La2Bi2TeSe [P4mm], (103) slab / ML-DFT (r2SCAN) / r2SCAN Ead(NH2) -0.59 eV
Y3Ag4Ge4 [Immm], (121) slab / an ML model of the study of adsorption in HSE06 (starting from r²SCAN's structures) / HSE06-calculated hydrogen adsorption energy ΔE_H -0.34 eV
Li2CdSiSe4 [I-42m], (001) slab / ML-RPBE / E_ads(S) from RPBE 0.81 eV
TlAgCd2O4 [P4/mmm], (001) slab / an ML model of the study of adsorption in HSE06+D4 (starting from r²SCAN's structures) / CO adsorption energy (HSE06+D4) -0.79 eV